Estimated by a model fitted to DFT

{"compound": "YF3", "space_group": "Pnma", "system": "interstitial sulfur diffusion, orthorhombic, charge +2", "method": "surrogate HSE06", "activation energy for migration [eV]": 1.2}
{"compound": "Y2O3", "system": "N_int carrying total charge +3, bixbyite", "method": "ML-estimated HSE06", "diffusion barrier [eV]": 1.41}
{"compound": "BN", "space_group": "F-43m", "system": "Nb_B–V_B pair [-1], zinc-blende", "method": "ML-estimated r2SCAN", "long-range migration barrier [eV]": 3.8}
{"compound": "Sc2O3", "space_group": "Ia-3", "system": "Ag substituting Sc and migrating via a Sc vacancy in the -4 charge state, bixbyite", "method": "ML-r2SCAN", "long-range migration barrier [eV]": 2.32}
{"compound": "HfO2", "space_group": "P21/c", "system": "0 state of Mg(i), monoclinic", "method": "ML-predicted r2SCAN", "rate-limiting migration barrier [eV]": 2.22}
{"compound": "rock-salt MgO", "system": "C_Mg–V_Mg complex [0]", "method": "ML-predicted r2SCAN", "activation energy for migration [eV]": 3.05}
{"compound": "BeO", "system": "Ga interstitial carrying total charge +1, wurtzite", "method": "ML-estimated HSE06", "kinetic barrier to long-range diffusion [eV]": 0.87}
{"compound": "Cu2O", "space_group": "Pn-3m", "system": "+3 state of In atom at an interstitial site, cuprite", "method": "ML-estimated r2SCAN", "migration barrier [eV]": 0.58}
{"compound": "SiC", "system": "N on interstitial sites in charge state +2, 4H", "method": "estimated r2SCAN", "migration barrier [eV]": 2.2}
{"compound": "Ga2O3", "space_group": "C2/m", "system": "diffusing H interstitials carrying total charge -1, β-phase", "method": "ML-HSE06", "diffusion barrier [eV]": 1.06}
{"compound": "SnO", "space_group": "P4/nmm", "system": "mobile interstitial C with charge +2, tetragonal", "method": "ML-predicted r2SCAN", "migration barrier [eV]": 1}
{"compound": "HfZrO4", "space_group": "Pc", "system": "Mn interstitial with charge +3, ordered ferroelectric", "method": "ML-predicted r2SCAN", "kinetic barrier to long-range diffusion [eV]": 2.22}
{"compound": "α-quartz GeO2", "space_group": "No. 152", "system": "interstitial vanadium diffusion, q=+3", "method": "ML-r2SCAN", "migration barrier [eV]": 0.9}
{"compound": "θ-Al2O3", "system": "Ge_i carrying total charge +2", "method": "ML-HSE06", "rate-limiting migration barrier [eV]": 0.87}
{"compound": "ZnTe", "space_group": "F-43m", "system": "mobile interstitial Se in the -2 charge state, zinc-blende", "method": "estimated HSE06", "migration barrier [eV]": 0.98}
{"compound": "CaF2", "space_group": "Fm-3m", "system": "N interstitial carrying total charge +3, fluorite-type", "method": "surrogate r2SCAN", "hopping barrier for long-range diffusion [eV]": 0.94}
{"compound": "BAs", "space_group": "F-43m", "system": "Pt migration by the interstitial mechanism, zinc-blende, charge 0", "method": "ML-r2SCAN", "migration enthalpy [eV]": 1.23}
{"compound": "α-quartz SiO2", "system": "interstitial Au in the +3 charge state", "method": "ML-r2SCAN", "migration barrier [eV]": 0.63}
{"compound": "ZnS", "system": "Te(S) diffusing via V(S) in charge state +1, zinc-blende", "method": "ML-HSE06", "long-range migration barrier [eV]": 2.43}
{"compound": "ZrO2", "system": "Cl_O–V_O complex carrying total charge +3, tetragonal", "method": "surrogate r2SCAN", "hopping barrier for long-range diffusion [eV]": 2.02}
{"compound": "ZrSiO4", "space_group": "I41/amd", "system": "S migration by the interstitial mechanism, zircon-type, charge -2", "method": "estimated HSE06", "kinetic barrier to long-range diffusion [eV]": 0.37}
{"compound": "CdTe", "system": "diffusing Mn interstitials, q = +1, zinc-blende", "method": "ML-predicted r2SCAN", "rate-limiting migration barrier [eV]": 0.43}
{"compound": "TaC", "system": "substitutional Zr on the C sublattice diffusing with a C vacancy, rock-salt", "method": "ML-predicted r2SCAN", "migration enthalpy [eV]": 4.17}
{"compound": "WSe2", "space_group": "P63/mmc", "system": "vanadium migration by the interstitial mechanism, bulk 2H, charge 0", "method": "ML-estimated r²SCAN", "migration barrier [eV]": 1.32}
{"compound": "AlAs", "space_group": "F-43m", "system": "interstitial Zr with charge +1, zinc-blende", "method": "surrogate HSE06", "migration barrier [eV]": 2.27}
{"compound": "Y3Al5O12", "space_group": "Ia-3d", "system": "interstitial As diffusion, garnet, charge -1", "method": "surrogate HSE06", "activation energy for migration [eV]": 0.74}
{"compound": "GaP", "space_group": "F-43m", "system": "+2 state of interstitial Ba atoms, zinc-blende", "method": "ML-predicted r2SCAN", "activation energy for migration [eV]": 1.33}
{"compound": "W", "space_group": "Im-3m", "system": "vacancy-mediated La diffusion, bcc, on W's site, paired with a vacancy of W", "method": "ML-r2SCAN", "activation energy for migration [eV]": 2.26}
{"compound": "Co", "system": "Co-site Y with an adjacent Co vacancy, hcp", "method": "ML-predicted r2SCAN", "migration barrier [eV]": 1.32}
{"compound": "YOF", "space_group": "R-3m", "system": "vanadium migration by the interstitial mechanism, rhombohedral, charge +2", "method": "ML-predicted r2SCAN", "migration barrier [eV]": 1.94}
{"compound": "GaSb", "space_group": "F-43m", "system": "mobile interstitial Sn in the +1 charge state, zinc-blende", "method": "ML-r2SCAN", "migration barrier [eV]": 0.94}
{"compound": "diamond", "system": "W_C–V_C pair carrying total charge 0", "method": "estimated r2SCAN", "migration barrier [eV]": 8.36}